Values estimated by a neural network.

Within ML-r2SCAN, intermetallic CaSmPt2 [P2_1/c] is found to have a K_0 of 83 GPa.